Properties predicted by machine learning for real and hypothetical materials (not calculations)

With ML-r2SCAN+rVV10, we obtain for the (10-1) surface of Na4MgWO6 in C2 an ionization potential of 4.66 eV.